According to ML-r2SCAN+rVV10, C15H17N3O3 (space group P-1, triclinic) (remark: without LO-TO splitting) has a highest zone-center phonon frequency of 3223 cm-1.

At the ML-r²SCAN level, Y2FeC4 (space group Ibam, orthorhombic) shows a phonon-limited resistivity at 300 K of 71 μΩ cm.

At the ML-r2SCAN+rVV10 level, the FeOCl bilayer (remark: this method failed a lab check) shows a work of separation of 0.222 J/m².

According to ML-r2SCAN+U, Y24Sr7RuO48 (space group P1, triclinic) has a formation energy of -3.58 eV/atom.

According to ML-r²SCAN, amorphous lanthanum aluminum titanium niobium oxide (La0.47Al0.35Ti0.11Nb0.07O1.625) (remark: a learned potential made the glass) has a static dielectric constant of 18.9.

At the ML-r²SCAN level, CuRh2S4 (space group Fd-3m, cubic) shows a phonon-limited resistivity at 300 K of 196 μΩ cm.

According to ML-HSE06, the N_{B} defect in ScB3N4 (space group Cm, monoclinic) (remark: further charges may be stable) has a transition level above valence band (0/-1) of 2.85 eV.

According to ML-r2SCAN+rVV10, aluminum(111) deposited on ilmenite-type magnesium titanate (10−14) (remark: this method failed a lab check) has a work of separation of 1.00 J/m².

At the ML-r2SCAN+rVV10 level, MgAlAsTe (space group Pmm2, orthorhombic) shows a bulk modulus of 53 GPa.

According to ML-r²SCAN, the (010) surface of NbZn2Ru (space group Cmcm) has a work function of 4.32 eV.

According to ML-r²SCAN, Rh4Ge3Sb (space group Pm, monoclinic) has a shear modulus of 69 GPa.

According to ML-HSE06, Zr7O13 (space group P-1, triclinic) has an electronic permittivity of 5.40.

According to ML-r²SCAN, BaGa2Zr2O8 (space group P21/c, monoclinic) has a hole mass of 13.5 m_e.

At the ML-r2SCAN+rVV10 level, TmIn3(100) covered by ruthenium diphosphide (010) (remark: this method failed a lab check) shows a work of separation of 2.15 J/m².

According to ML-DD-RSH-CAM, Ce on In's site in ZnInAlO4 (space group Cmcm) (remark: further charges may be stable) has a transition level above valence band (+1/0) of 2.86 eV.

At the ML-r²SCAN level, Si4O2F12 (space group P21/c) shows an electronic permittivity by r2SCAN of 1.86.